{"formula": "Na2CdZn2O4", "sg": "C2/m", "xc": "ML-r2SCAN meta-GGA", "predicted band-gap energy [eV]": 1.3}
{"formula": "Ga₄GeS₄", "sg": "I4̄", "xc": "ML-TASK", "predicted band-gap energy [eV]": 3.1}
{"formula": "intermetallic LaAlGa₃", "sg": "Pm3̄m", "xc": "ML-r2SCAN meta-GGA", "predicted band-gap energy [eV]": 0.0}
{"formula": "indium neptunium fluoride In₂NpF₄", "sg": "P1̄", "xc": "ML-r2SCAN+rVV10", "predicted band-gap energy [eV]": 0.0}